Estimated by a model fitted to DFT

- hexagonal La2O3, (Na_La + N_O) complex: surrogate HSE06 E_bind (Fermi level at the conduction band minimum, energy released on pairing) -0.44 eV
- diamond cubic Si (space group Fd-3m), As on Si's site next to interstitial Li: ML-predicted HSE06 E_bind (Fermi level in the middle of the gap, energy released on pairing) -0.47 eV
- α-quartz SiO2 (space group No. 154), (Na_Si + Al_Si) complex: estimated HSE06 E_bind (Al_Si^-1 + Na_Si^0 ⇌ (Al_Si-Na_Si)^-1, energy released on pairing) 1.19 eV
- monoclinic HfO2 (space group P21/c), B on Hf's site next to interstitial Cr: surrogate HSE06 E_bind (B_Hf^-1 + Cr_i^+2 ⇌ (B_Hf-Cr_i)^+1, energy released on pairing) 2.33 eV
- monoclinic ZrO2, (P_Zr + In_Zr) complex: estimated HSE06 E_bind (In_Zr^-1 + P_Zr^-1 ⇌ (In_Zr-P_Zr)^-2, energy released on pairing) 0.07 eV
- 4H-SiC, (Ca_C + C_Si) complex: ML-HSE06 E_bind (C_Si^0 + Ca_C^-1 ⇌ (C_Si-Ca_C)^-1, energy released on pairing) 2.42 eV